Nb$_4$ZnH$_8$C$_2$I$_2$O$_2$'s room-temperature ML-estimated volume per atom is 14.71 Å³.
At room temperature, YbRbAs$_2$O$_7$ (No. 14) has an ML-estimated volume per atom of 15.70 Å³/atom.
Thanks — so Ga$_{0.9}$C$_{0.1}$As has an ML-estimated atomic volume of 21.6 Å³, right?
Take the ML-estimated mean atomic volume of Al$_6$SiH$_{13}$BrN$_2$ to be 12.85 Å³.
RT ML-estimated volume per atom of Ba$_2$BiLi$_{0.6}$Sb$_{1.4}$: 36.2 Å³
The standard ML-estimated average atomic volume of GaP$_3$H$_9$F$_3$ is 11.59 Å³/atom.
At 300 K, CuSbTe$_{0.08}$S$_{1.92}$ has an ML-estimated atomic volume of 21.1 Å³.
Subject: Zn3I2Ru2 ML-estimated volume per atom
Hi, the value is 23 Å³/atom.
This thesis concerns V$_5$K$_3$S$_{14}$, which has an ML-estimated mean atomic volume of 22 Å³.
It is known that Si$_3$Sc$_3$O$_{10}$F (space group No. 14) has an ML-estimated average atomic volume of 11.40 Å³.
CsCrAs$_2$H$_3$CO$_{10}$ has a room-temperature ML-estimated atomic volume Ω of 13.12 Å³.
Table 1. Selected properties of OsY$_6$Te$_2$. ML-estimated volume per atom: 27 Å^3